{"formula": "AsNd3Te3", "sg": "R3c, #161", "case": "(10-14) slab", "xc": "ML-r2SCAN+rVV10", "remark": "4f levels left out", "ionisation energy [eV]": 4.62}